These notes report only estimates from a machine-learned model of what the named methods would give, not calculations or measurements. Some random noise has been added.

We report the ML-estimated r2SCAN+rVV10 relaxed work of separation (cost per unit area of detaching the film, with the impurity on the more favourable face) for Sb(0001) deposited over 4.8 atoms of B per square nanometre on Zr-terminated ZrB2(0001) (remark: this method has passed no lab check, and failed one on pairs that react) as about 1.9 J/m².
Density functional theory with ML-estimated r2SCAN+rVV10 puts the relaxed adhesion energy (work per area to split the interface, minimized over which surface keeps the impurity) for Pt(111) on β-gallia-structured Ga2O3(100) with Mn at 0.69 monolayer coverage between them (remark: this method failed a lab check: a work of adhesion's change between two substrates) at 2.14 J/m².
Method: ML-estimated HSE06 hybrid DFT; property: Eb (neutral pair from neutral constituents, energy cost of separating the pair); structure: Se on O's site next to Zn on Y's site in cubic Y2O3 (Ia-3); value: 1.8 eV.
With the ML-estimated r2SCAN meta-GGA functional, the segregation energy (energy change on moving the dopant from inside the semiconductor to its most stable interface site) for a single S interstitial in the interfacial region of Mg0.8Al0.2O1.1/Si(100) (remark: an idealized interface; a learned potential made the glass) works out to -2.1 eV.
With ML-estimated r2SCAN meta-GGA, the dopant segregation energy for Be occupying one Ge site at the interface that Ge(100) forms with Sr (fcc) (remark: an idealized interface) is -0.78 eV.
ML-estimated HSE06 hybrid DFT predicts the association energy for neutral pair from neutral constituents (positive = bound) for a Fe interstitial defect adjacent to a Nb interstitial defect (Feᵢ–Nbᵢ) in rhombohedral lanthanum aluminium oxide (R-3c, No. 167) to be 1.18 eV.
System: an As–Hf defect pair (As<sub>Si</sub>–Hf<sub>i</sub>) in β-silicon nitride (P6<sub>3</sub>/m); functional: ML-estimated HSE06 hybrid DFT; binding energy for neutral defects (positive if bound): 1.89 eV.
For a system consisting of Bi on O's site next to interstitial Pt in anatase TiO2 (I41/amd), the ML-estimated HSE06 hybrid DFT binding energy Eb for neutral defects (positive means attraction) is 3.3 eV.
For Ag on W's site next to Br on Se's site in 2H-WSe2 (P63/mmc), the ML-estimated HSE06 hybrid DFT pair binding energy for neutral defects (> 0 is attractive) is 2.22 eV.
According to ML-estimated HSE06 hybrid DFT, the binding energy for neutral defects (energy cost of separating the pair) for Au on Ge's site next to interstitial Mo in diamond-cubic Ge (Fd-3m) equals about 1.5 eV.
For interstitial B next to interstitial Mo in wurtzite AlN (P63mc), we find the ML-estimated HSE06 hybrid DFT complex binding energy for neutral defects (positive if bound) to be about 2.0 eV.
Note on Na on Ge's site next to interstitial Li in diamond-cubic Ge (Fd-3m): E_bind (neutral pair from neutral constituents, positive means attraction) with ML-estimated HSE06 hybrid DFT is 1.6 eV.
Applied to Y on Ge's site next to Zr on Ge's site in zinc-blende SiGe (F-43m, an ordered alloy), ML-estimated HSE06 hybrid DFT gives the E_b (neutral pair from neutral constituents, positive if bound) as 1.1 eV.
Result for an interstitial lithium atom adjacent to an interstitial lithium atom (Li_i–Li_i) in CdTe, ML-estimated HSE06 hybrid DFT level, pairing energy (> 0 is attractive) for neutral defects: 0.99 eV.
Method: ML-estimated HSE06 hybrid DFT; property: binding energy (positive if they attract) (between neutral defects); structure: a defect pair of hafnium at an interstitial site and platinum at an interstitial site (Hf$_{i}$–Pt$_{i}$) in diamond-cubic germanium; value: 1.33 eV.
